- Cu2Na4S3 [I4_1/a, #88]: ML-DFT-r2SCAN direction-averaged coefficient of linear thermal expansion (CLTE) at 300 K 24.9 10⁻⁶/K